Estimated by a model fitted to DFT

Compound; Method; Remark; W_sep [J/m2]
cubic LaPt2(110)/rhombohedral BiI3(01-12); ML-estimated r²SCAN+rVV10; this method failed a lab check: work of separation; 1.83
F-43m TiPtGe(100) on Fm-3m SrS(100); ML-estimated r²SCAN+rVV10; -; 1.42
Im-3m Mo(100) on Cmcm CrB(021); ML-estimated r²SCAN+rVV10; -; 6.46
rhombohedral Ni3C(01-12)/orthorhombic ScGe(001); ML-estimated r²SCAN+rVV10; -; 3.34
I41/amd Sn(110) on P42/nmc ZrO2(101); ML-estimated r²SCAN+rVV10; this method failed a lab check: work of separation; 0.55
monoclinic HfTe3(001)/cubic PtAl(100); ML-estimated r²SCAN+rVV10; -; 0.91
hexagonal WN(10-10)/tetragonal ZnF2(100); ML-estimated r²SCAN+rVV10; this method failed a lab check: work of separation; 0.56
hexagonal YCu5(10-10)/cubic Al(100); ML-estimated r²SCAN+rVV10; -; 2.68
rhombohedral CuRhO2(10-14)/cubic ZnFe2O4(111); ML-estimated r²SCAN+rVV10; -; 1.65
rhombohedral As(0001)/monoclinic Cu2SiSe3(010); ML-estimated r²SCAN+rVV10; this method failed a lab check: work of separation; 0.27
tetragonal MnAl(001)/hexagonal Re(10-10); ML-estimated r²SCAN+rVV10; -; 4.75
tetragonal TiGa3(001)/monoclinic In2Si2O7(110); ML-estimated r²SCAN+rVV10; this method failed a lab check: work of separation; 2.07